# Output of a DFT surrogate for materials that may not exist (not first-principles results)

ML-r2SCAN run on Ag₃SrNb₄O₁₂ (P2/c), (111) face finished: surface energy γ = 0.8 J m-2
ML-r2SCAN run on Ca2PdAg3 (Cm), (010) surface finished: surface energy γ = 0.9 J m-2
ML-r2SCAN run on Na3YIn2S6 (C2/m), (010) surface finished: surface energy γ = 0.5 J m-2
ML-r2SCAN+rVV10 run on barium zirconium borate (BaZr(BO₃)₂) (R-3), (21-31) face finished: surface energy γ = 1.0 J m-2